These calculated values have been blurred a little, so none is exact

hafnium(IV) oxide (space group Pca21), (F_O + Sr_Hf) complex by approximate HSE06 (remark: the host may rearrange around F_O–Sr_Hf(+1)) → binding energy Eb (F_O^1+ + Sr_Hf^0 → (F_O–Sr_Hf)^1+, > 0 is attractive) 0.13 eV